# Properties predicted by machine learning (not first-principles results)

crystal	theory	remark	mass density [g/cm^3]
a-Zr₃₁.₁Al₈.₈O₃₀.₁N₃₀.₁	ML-r²SCAN+rVV10	a learned potential made the glass	5.17
amorphous silicon lithium zirconium oxide (Si₀.₆Li₀.₂₅Zr₀.₁₅O₁.₆₂₅)	ML-r²SCAN+rVV10	a learned potential made the glass	2.79
a-Ge-S-Si (41 at.% S and 9 at.% Si, balance Ge)	ML-r²SCAN+rVV10	a learned potential made the glass	3.63
a-Ga-Mg-Sn-O (cation ratio Ga:Mg:Sn = 79:16:5)	ML-r²SCAN+rVV10	a learned potential made the glass	5.05
Co-B-W amorphous alloy (28 at.% B and 8 at.% W, balance Co)	ML-r2SCAN meta-GGA	a learned potential made the glass	9.58
amorphous magnesium hafnium aluminum oxide (Mg₀.₆₈Hf₀.₁₉Al₀.₁₃O₁.₂₅₅)	ML-r²SCAN+rVV10	a learned potential made the glass	4.71
a-Se-As-Sr (36 at.% As and 14 at.% Sr, balance Se)	ML-r²SCAN+rVV10	a learned potential made the glass	4.58
a-IGTO (Ga:In:Sn = 44:28:28)	ML-r²SCAN+rVV10	a learned potential made the glass	6.19
a-(Ge₀.₈₁Hf₀.₁₉)O₂	ML-r²SCAN+rVV10	a learned potential made the glass	4.67
amorphous tungsten yttrium strontium oxide (W₀.₄₅Y₀.₃₅Sr₀.₂O₂.₀₇₅)	ML-r²SCAN+rVV10	a learned potential made the glass	5.80
a-Al-Si-O (cation ratio Al:Si = 86:14)	ML-r²SCAN+rVV10	a learned potential made the glass	3.07
amorphous Ge61Y28La11 oxide	ML-r²SCAN+rVV10	a learned potential made the glass	4.90
Fe-Co-Ge amorphous alloy (28 at.% Co and 18 at.% Ge, balance Fe)	ML-r2SCAN meta-GGA	a learned potential made the glass	8.06
a-Bi-Y-W-O (cation ratio Bi:Y:W = 76:14:10)	ML-r²SCAN+rVV10	a learned potential made the glass	7.89
Fe-Co-Al-Ga amorphous alloy (18 at.% Co, 16 at.% Al and 6 at.% Ga, balance Fe)	ML-r2SCAN meta-GGA	a learned potential made the glass	7.11
amorphous boron titanium silicon oxide (B₀.₄₈Ti₀.₃₂Si₀.₂O₁.₇₆)	ML-r²SCAN+rVV10	a learned potential made the glass	2.56
amorphous aluminum niobium titanium oxide (Al₀.₅₃Nb₀.₃₁Ti₀.₁₆O₁.₈₉)	ML-r²SCAN+rVV10	a learned potential made the glass	3.92
a-Ga-Mg-Al-O (cation ratio Ga:Mg:Al = 76:17:7)	ML-r²SCAN+rVV10	a learned potential made the glass	4.76
amorphous Y38Zr32Co30 oxide	ML-r²SCAN+rVV10	a learned potential made the glass	5.40
amorphous lutetium calcium oxide (Lu₀.₇₅Ca₀.₂₅O₁.₃₇₅)	ML-r²SCAN+rVV10	a learned potential made the glass	7.78
Co-Y-Cu amorphous alloy (12 at.% Y and 8 at.% Cu, balance Co)	ML-r2SCAN meta-GGA	a learned potential made the glass	7.93
amorphous boron tantalum magnesium oxide (B₀.₇Ta₀.₂₄Mg₀.₀₆O₁.₇₁)	ML-r²SCAN+rVV10	a learned potential made the glass	3.89
a-As-Te (47 at.% Te, balance As)	ML-r²SCAN+rVV10	a learned potential made the glass	5.31
a-Si₃₀.₄Al₆.₁B₄O₂₆.₈N₃₂.₇	ML-r²SCAN+rVV10	a learned potential made the glass	2.76
a-Si₂₅.₄Al₈.₁Na₆.₈O₄₆.₆N₁₃.₁	ML-r²SCAN+rVV10	a learned potential made the glass	2.58
amorphous Hf11Si4Nb71Se14	ML-r²SCAN+rVV10	a learned potential made the glass	8.54
a-La-P-O (cation ratio La:P = 94:6)	ML-r²SCAN+rVV10	a learned potential made the glass	6.08
amorphous yttrium tantalum lanthanum oxide (Y₀.₄₄Ta₀.₂₉La₀.₂₇O₁.₇₉)	ML-r²SCAN+rVV10	a learned potential made the glass	6.53
amorphous Nb17Se72S11	ML-r²SCAN+rVV10	a learned potential made the glass	4.22
a-Te-Hf (38 at.% Hf, balance Te)	ML-r²SCAN+rVV10	a learned potential made the glass	8.28
amorphous As48Ge13S18Te21	ML-r²SCAN+rVV10	a learned potential made the glass	4.56
amorphous In60Zn16Ga13Se11 oxide	ML-r²SCAN+rVV10	a learned potential made the glass	6.27